Approximate values from a learned model for known or invented materials:

With ML-r2SCAN+rVV10 with HSE06 band edges, we obtain for Fd-3m LaNi2(100) on top of Pnma LaAsTe(101) (remark: this method failed a lab check) an electron barrier of 0.0 eV.
Calculations on R-3m PdCoO2(0001) on top of P4_2/mnm SnO2(110), lattice match 3 with ML-r2SCAN+rVV10 with HSE06 band edges (remark: this method failed a lab check) yield an electron barrier of 0.0 eV.
With ML-r2SCAN+rVV10 with HSE06 band edges, we obtain for I4/mmm SrGa4(103) on P-4m2 AlGaAs2(100) [zincblende (110)] (remark: this method failed a lab check) an electron barrier of 1.0 eV.
Calculations on Fm-3m ErAs(100) on top of Pm-3m BaSnO3(100) with ML-r2SCAN+rVV10 with HSE06 band edges (remark: this method failed a lab check; 4f levels left out) yield an electron barrier of -0.5 eV.